Estimates for ideal, clean interfaces

## I4/mcm W5Si3(100) on R-3 BaSnF6(11-20)
ML-estimated r2SCAN+rVV10 results
remark: this method failed a lab check: work of separation
separation work: 0.83 J m⁻²

## rhombohedral InGaZnO4 (11-20)/cubic PbS (111)
ML-estimated r2SCAN+rVV10 results
separation work: 0.53 J m⁻²

## cubic Ir3Ge7 (110)/cubic GeTe (110)
ML-estimated r2SCAN+rVV10 results
remark: this method failed a lab check: work of separation
separation work: 1.42 J m⁻²

## C40 TaGe2 (0001)/rhombohedral CaCO3 (0001)
ML-estimated r2SCAN+rVV10 results
remark: this method failed a lab check: work of separation
separation work: 0.93 J m⁻²

## Fd-3m MgCu2(100) on P42/n Hf3Ge(100)
ML-estimated r2SCAN+rVV10 results
separation work: 3.05 J m⁻²

## tetragonal Ba2Nb5O9 (001)/cubic ZrC (100)
ML-estimated r2SCAN+rVV10 results
separation work: 1.3 J m⁻²

## cubic GaP (111)A/cubic Si (111)
ML-estimated r2SCAN+rVV10 results
separation work: 2.03 J m⁻²

## half-Heusler YPtSb (100)/tetragonal BaTiO3 (100)
ML-estimated r2SCAN+rVV10 results
separation work: 1.31 J m⁻²

## C2/m Pt3Si(10-1) on I-43d Y2C3(110)
ML-estimated r2SCAN+rVV10 results
separation work: 3.17 J m⁻²

## R-3c LaAlO3(11-20) on Pnma GdAlO3(100)
ML-estimated r2SCAN+rVV10 results
separation work: 3.82 J m⁻²

## cubic CsBr (110)/orthorhombic Cs2P3 (100)
ML-estimated r2SCAN+rVV10 results
separation work: 0.22 J m⁻²

## orthorhombic SrGd2O4 (001)/rhombohedral Ba2BiSbO6 (11-20)
ML-estimated r2SCAN+rVV10 results
separation work: 1.22 J m⁻²